Estimates from a network trained on simulations for known or invented materials:

With ML-DFT-r2SCAN, we obtain for the Ag-Pt-Ga compound Ag₃PtGa₂ (P2/m, #10) a rms Fermi velocity of 9.3 ×10⁵ m/s. Calculations on the Mg-Ni-Zr compound MgNi₂Zr (Cmcm, #63) with ML-r2SCAN+rVV10 yield a largest atomic moment of 0.178 μB. With ML-r2SCAN+rVV10, we obtain for C₈H₄NiN₂O₄ (Pnma, #62) a log moment slope with log volume of -0.04. With ML-r2SCAN+SOC, we obtain for Ag2AlSbSe4 (P1) a conduction spin splitting of 28.2 meV.